ML estimates for possibly hypothetical materials (not first-principles results)

ML-r²SCAN run on Nb3MgCa2 (P3) finished: free-carrier plasma frequency = 2.51 eV
ML-r²SCAN run on Fe3As (P63/mmc) finished: free-carrier plasma frequency = 4.43 eV